Estimates for ideal, clean interfaces

When trigonal PtSe2(0001) deposited on TiSi2(010) (Fddd) is calculated with surrogate r2SCAN+rVV10, the work of separation (WoS) is 0.87 J/m2.

We ran surrogate r2SCAN+rVV10 on Ir(001) on a Si-terminated A15-type V3Si(111) substrate (remark: this method has passed no lab check, and failed one on pairs that react) and found that its interfacial cleavage energy is 5.8 J/m2.

We ran surrogate r2SCAN+rVV10 on α-MoGe2(100) deposited on trigonal BaMg2As2(10-11) (remark: this method failed a lab check: work of separation) and found that its work of separation (WoS) is 1.06 J/m2.

When P4/mbm Mo3B2(100) on I-42m Cu2HgSiTe4(001) is calculated with surrogate r2SCAN+rVV10 (remark: this method failed a lab check: work of separation), the work of separation (WoS) is 2.61 J/m2.

When CuAu(101) on Ta-ended TaN(0001) (ε-TaN structure) is calculated with surrogate r2SCAN+rVV10 (remark: this method has passed no lab check, and failed one on pairs that react), the interfacial cleavage energy is 4.52 J/m2.

We ran surrogate r2SCAN+rVV10 on hexagonal V2AlC(0001) deposited on HfO2(010) (Pbca) (remark: this method failed a lab check: work of separation) and found that its work of separation (WoS) is 2.84 J/m2.

We ran surrogate r2SCAN+rVV10 on α-MoGe2(101) deposited on tetragonal Zr3GeO8(001) (remark: this method failed a lab check: work of separation) and found that its work of separation (WoS) is 1.32 J/m2.

We ran surrogate r2SCAN+rVV10 on CuAu(101) on a Ga2O3(11−20) (corundum type) substrate (remark: this method failed a lab check: a work of adhesion's change between two substrates) and found that its interfacial cleavage energy is 1.34 J/m2.

When Pm-3m PrCd(100) on Pnma La2TiO5(100) is calculated with surrogate r2SCAN+rVV10 (remark: this method failed a lab check: work of separation), the work of separation (WoS) is 1.84 J/m2.

We ran surrogate r2SCAN+rVV10 on Pa-3 PdSb2(100) on Cmcm YGe(010) and found that its work of separation (WoS) is 1.7 J/m2.

When Sn(100) on a rutile-type IrO2(100) substrate is calculated with surrogate r2SCAN+rVV10 (remark: this method has passed no lab check, and failed one on pairs that react), the interfacial cleavage energy is 2.29 J/m2.

We ran surrogate r2SCAN+rVV10 on hexagonal Tc(0001) deposited on cubic DyH2(111) and found that its work of separation (WoS) is 2.8 J/m2.

When cubic Co2MnSi(211) deposited on cubic ScPd3(100) is calculated with surrogate r2SCAN+rVV10, the work of separation (WoS) is 3.76 J/m2.

We ran surrogate r2SCAN+rVV10 on hexagonal Ti(10-11) deposited on tetragonal AlInP2(100) [zincblende (110)] (remark: this method failed a lab check: work of separation) and found that its work of separation (WoS) is 2.85 J/m2.

We ran surrogate r2SCAN+rVV10 on tetragonal Hf2Si(101) deposited on monoclinic TiO(001) and found that its work of separation (WoS) is 2.47 J/m2.

We ran surrogate r2SCAN+rVV10 on hexagonal Ru(0001) deposited on monoclinic Nb6C5(021) and found that its work of separation (WoS) is 4.13 J/m2.

When Fd-3m ZrMo2(110) on Fd-3m YIr2(110) is calculated with surrogate r2SCAN+rVV10, the work of separation (WoS) is 6.07 J/m2.

When Ce(111) on a sinoite-type Si2N2O(010) substrate is calculated with surrogate r2SCAN+rVV10 (remark: this method failed its lab check), the interfacial cleavage energy is 2.7 J/m2.

When CsCl-type TbZn(100) deposited on C15 MgCu2(111) is calculated with surrogate r2SCAN+rVV10, the work of separation (WoS) is 2.94 J/m2.

We ran surrogate r2SCAN+rVV10 on orthorhombic TiSi(001) deposited on monoclinic SrGeO3(10-1) (remark: this method failed a lab check: work of separation) and found that its work of separation (WoS) is 1.3 J/m2.

When orthorhombic CaAg(111) deposited on tetragonal V8N(110) is calculated with surrogate r2SCAN+rVV10, the work of separation (WoS) is 2.26 J/m2.

When Fddd RuGa2(111) on Immm Li2PdO2(001) is calculated with surrogate r2SCAN+rVV10, the work of separation (WoS) is 1.25 J/m2.

We ran surrogate r2SCAN+rVV10 on orthorhombic CoGe2(201) deposited on antifluorite Na2O(110) (remark: this method failed a lab check: work of separation) and found that its work of separation (WoS) is 1.37 J/m2.

When α2-Ti3Al(20-21) deposited on fcc Ag(100) is calculated with surrogate r2SCAN+rVV10, the work of separation (WoS) is 2.87 J/m2.